Estimated by a model fitted to DFT

film of MgGeO₃ (111̄) on Ca₂GeO₄ (100)
functional: ML-predicted r2SCAN+rVV10
ideal work of separation: 1.2 J/m^2

Cmce CoGe2(111) on Pm-3m Ba3SnO(100)
functional: ML-predicted r2SCAN+rVV10
ideal work of separation: 1.7 J/m^2

film of Ag₃Sn (100) on PrMg₂ (111)
functional: ML-predicted r2SCAN+rVV10
ideal work of separation: 2 J/m^2

film of Ta₂Si (101) on SrCN₂ (112̄0)
functional: ML-predicted r2SCAN+rVV10
remark: this method failed a lab check: work of separation
ideal work of separation: 1.2 J/m^2

film of PdCu₃ (111) on ZnTe (111)B
functional: ML-predicted r2SCAN+rVV10
remark: this method failed a lab check: work of separation
ideal work of separation: 1.1 J/m^2

RuAl (110) coating on fluorite-type ThO₂ (111)
functional: ML-predicted r2SCAN+rVV10
remark: this method failed a lab check: a work of adhesion's change between two substrates
ideal work of separation: 1.3 J/m^2

film of YAg (100) on SrWO₄ (001)
functional: ML-predicted r2SCAN+rVV10
remark: this method failed a lab check: work of separation
ideal work of separation: 1.5 J/m^2

Fm-3m Al(100) on Fm-3m ScSb(100)
functional: ML-predicted r2SCAN+rVV10
ideal work of separation: 1.1 J/m^2

Mg (0001) coating on fluorite-type CeO₂ (110)
functional: ML-predicted r2SCAN+rVV10
remark: this method failed a lab check: a work of adhesion's change between two substrates
ideal work of separation: 1.8 J/m^2

film of Mg₂PN₃ (100) on MgB₉N (0001)
functional: ML-predicted r2SCAN+rVV10
ideal work of separation: 1.4 J/m^2

film of Th (100) on ScB₂ (112̄0)
functional: ML-predicted r2SCAN+rVV10
ideal work of separation: 3.4 J/m^2

P-4m2 InGaAs2(112) [zincblende (110)] on I-42m Cu2CdSnS4(001)
functional: ML-predicted r2SCAN+rVV10
ideal work of separation: 0.4 J/m^2

film of YCuO₂ (101̄0) on SrBr₂ (100)
functional: ML-predicted r2SCAN+rVV10
ideal work of separation: 1 J/m^2

film of hexagonal La (0001) on TiAl₃ (101)
functional: ML-predicted r2SCAN+rVV10
ideal work of separation: 2.7 J/m^2

film of HoTl (111) on MgBr₂ (0001)
functional: ML-predicted r2SCAN+rVV10
remark: this method failed a lab check: work of separation
ideal work of separation: 0.5 J/m^2

film of Nb₃B₂ (110) on K₂S (110)
functional: ML-predicted r2SCAN+rVV10
remark: this method failed a lab check: work of separation
ideal work of separation: 1.1 J/m^2

film of Nb₄N₅ (100) on NbB (010)
functional: ML-predicted r2SCAN+rVV10
ideal work of separation: 3.3 J/m^2

film of NbIr₃ (100) on AgScSe₂ (101̄0)
functional: ML-predicted r2SCAN+rVV10
remark: this method failed a lab check: work of separation
ideal work of separation: 2.6 J/m^2

film of SrGd₂O₄ (001) on ZnSe (110)
functional: ML-predicted r2SCAN+rVV10
ideal work of separation: 0.6 J/m^2

P63/mcm Zr5Si3(0001) on I4122 CdAs2(100)
functional: ML-predicted r2SCAN+rVV10
remark: this method failed a lab check: work of separation
ideal work of separation: 2.6 J/m^2

film of LaRh (111) on Ni (100)
functional: ML-predicted r2SCAN+rVV10
ideal work of separation: 3.2 J/m^2

film of FeCo (110) on K₂O (111)
functional: ML-predicted r2SCAN+rVV10
remark: this method failed a lab check: work of separation
ideal work of separation: 0.7 J/m^2

film of Cu₆Sn₅ (001) on Cu₃Sn (100)
functional: ML-predicted r2SCAN+rVV10
ideal work of separation: 1.9 J/m^2

film of YMg (100) on YNiSb (110)
functional: ML-predicted r2SCAN+rVV10
remark: this method failed a lab check: work of separation
ideal work of separation: 2.2 J/m^2